About these data: all values are estimated by a machine-learned model of the named method and are neither calculated nor measured. Some random noise has been added.

For the (Na(Si)–F(i)) defect complex in 3C-carborundum, the binding energy (positive if they attract) (between neutral defects) expected from ML-predicted HSE06 is 2.30 eV.
The predicted association energy (neutral pair from neutral constituents, positive means attraction) for interstitial Au neighboring Na incorporated on the Be sublattice in bromellite (BeO), using ML-predicted HSE06, is 2.12 eV.
Note on H_i-Al_i in GaN: pairing energy for neutral pair from neutral constituents (isolated defects minus complex) with ML-predicted HSE06 is 1.2 eV.
The table lists the ML-predicted HSE06 Eb (> 0 is attractive) for neutral pair from neutral constituents for the sulfur–tellurium complex (S_i–Te_As) in zinc-blende aluminum arsenide (F-43m, no. 216) as 1.2 eV.
Applied to a beryllium–sulfur defect pair (Be$_{\mathrm{Cd}}$–S$_{\mathrm{Te}}$) in cubic CdTe, ML-predicted HSE06 gives the pair binding energy (neutral defects, energy cost of separating the pair) as 0.31 eV.
ML-predicted HSE06 puts the binding energy (positive if they attract) (between neutral defects) for the Sb–Cl complex (Sb_Te–Cl_Te) in ZnTe (zinc telluride) (#216) at about 1.9 eV.
The value we adopt for the ML-predicted HSE06 binding energy (positive if they attract) (between neutral defects) of the niobium-zirconium pair (Nb_{i}–Zr_{i}) in zinc-blende SiC is about 3.3 eV.
Entry for the V(N)-Mo(B) associate in zinc-blende BN: ML-predicted HSE06 binding energy Eb (isolated defects minus complex) for neutral defects = 3.8 eV.
Checked the ML-predicted HSE06 binding energy of the complex for neutral pair from neutral constituents (positive if bound) for the Fe_i-B_i complex in B4 ZnO and got 1.39 eV.
